Estimated by a model fitted to DFT

According to ML-estimated r2SCAN+rVV10, Pm-3m ScRh3(111) on Fm-3m Co2MnGe(111) has a work of separation of 4.4 J/m².
According to ML-estimated r2SCAN+rVV10, Cmcm ZrSi2(001) on P-62m TaN(11-20) has a work of separation of 2.5 J/m².
According to ML-estimated r2SCAN+rVV10, R-3m PdCoO2(0001) on P42/mnm TiO2(101) (remark: this method failed a lab check: work of separation) has a work of separation of 2.15 J/m².
At the ML-estimated r2SCAN+rVV10 level, P63/mmc Co(10-10) on Pnma BaCu2S2(100) (remark: this method failed a lab check: work of separation) shows a work of separation of 2.4 J/m².